Estimated by a model fitted to DFT

- monoclinic HfO2, nearest-neighbour pair of a single S atom replacing O and a single C atom replacing Hf: estimated HSE06 (remark: shallow levels aren't counted) +6/+4 level, VBM-referenced 0.84 eV
- InGaZnO4 (P2/m), Re_In-Zn_Ga pair, an ordered alloy: ML-predicted HSE06 Fermi-level-dependent binding energy at the valence band's top 0.5 eV